1. a-Te-As-Ge-Se-Sb (35 at.% As, 16 at.% Ge, 5 at.% Se and 4 at.% Sb, balance Te): ML-r2SCAN+D3 (remark: a learned potential made the glass) formation energy per atom (ΔEf) 0.08 eV atom⁻¹
2. AcCuSe2 in P21/c: ML-GW (G0W0 from r2SCAN) estimated E_gap 1.68 eV
3. MgS0.5Se0.5/Al0.625Ga0.375As0.25Sb0.75 on InP(110): ML-HSE06 with spin–orbit coupling (remark: this method failed a lab check) valence band lineup (MgS0.5Se0.5 measured from Al0.625Ga0.375As0.25Sb0.75) -2.49 eV
4. amorphous Ca0.9Ti0.1O1.1 on GaN: ML-r2SCAN with hybrid band edges (remark: a learned potential made the glass; this method failed a lab check) conduction band offset (Ca0.9Ti0.1O1.1 relative to GaN) 1.29 eV
5. AlGaSb2(001) with a ScCu overlayer: ML-r2SCAN with HSE06 band edges (remark: this method failed a lab check) electron Schottky barrier 0.23 eV
6. NbS2Br2 in bilayer form: ML-r2SCAN+rVV10 (remark: this method failed a lab check) work of separation 0.224 J/m²
7. BaTiO3(100) (P4mm) covered by Cs2S(001) (Pnma): ML-r2SCAN+rVV10 (remark: this method failed a lab check) work of separation 0.83 J/m²
8. Ca3NbN3 in Cmcm, #63: ML-hybrid DFT (HSE06) optical dielectric constant 7.82
9. amorphous Al2O3 with a crystalline Hf3YC4 metal gate: ML-DFT (r2SCAN) (remark: a learned potential made the glass) rigid work of separation 3.58 J/m²
10. Bi2MnSnS6 in P-1, #2: ML-r2SCAN+rVV10 E_form -0.57 eV atom⁻¹
11. MgAl2Se4(0001) (R-3m)/CaF2(111) (Fm-3m), fit 2: ML-r2SCAN+rVV10 with HSE06 band edges valence band lineup (MgAl2Se4 measured from CaF2) 4.21 eV
12. Li3Sc3Fe2O6C2 in R-3m: ML-r2SCAN+rVV10 elastic shear modulus 76 GPa
13. Lu3Mo on amorphous SiO2: ML-DFT (r2SCAN) (remark: a learned potential made the glass; this method failed a lab check) EWF 3.27 eV
14. Sr2PbGeSe4 in P2/m: ML-r2SCAN+rVV10 electron effective mass m* 0.260 m0
15. MgS(100) (Fm-3m)/MoSe2(0001) (P6_3/mmc): ML-r2SCAN+rVV10 with HSE06 band edges valence band lineup (MgS measured from MoSe2) -0.61 eV
16. Ba3BP3O12 in Ibca, #73, oxygen vacancy: ML-hybrid DFT (HSE06) (remark: further charges may be stable) donor level (+1/0) above Ev 2.72 eV